Q: What does ML-HSE06 give for hexagonal Ag6BiPS6 in P63/mmc, No. 194?
A: The predicted energy gap is 1.36 eV.

Q: What does ML-r2SCAN give for Nb3Zr9Au6C8 in P63mc?
A: The modulus of rigidity is 80 GPa.

Q: What does ML-r²SCAN with HSE06's shift give for amorphous Ti87Co11Zr2 oxide (remark: a learned potential made the glass; this method failed a lab check)?
A: The predicted optical band gap E_g from the Tauc plot is 3.94 eV.

Q: What does ML-r2SCAN give for amorphous Ta0.85Ni0.13Al0.02 (remark: a learned potential made the glass; the modulus is about 15% above a fully relaxed glass's)?
A: The elastic modulus (E) is 140 GPa.

Task: estimate the ML-r²SCAN+U result for monoclinic CaLaFeCrO6 in P21/c, No. 14 (remark: without LO-TO splitting).
Answer: maximum zone-center phonon frequency (no LO-TO splitting) 720 cm^-1

Q: What does ML-r²SCAN+rVV10 with HSE06 band edges give for the Fe(110)/monolayer h-BN contact (remark: this method failed a lab check)?
A: The n-type SBH is 2.20 eV.

Q: What does ML-r²SCAN+rVV10 give for NbSc2Te2 in bilayer form (remark: this method failed a lab check)?
A: The energy per unit area required to separate the layers is 0.389 J/m^2.

Task: estimate the ML-r2SCAN result for orthorhombic lead iron plutonium oxide Pb2FePuO8 in Cmmm, No. 65.
Answer: static ε_r 22.8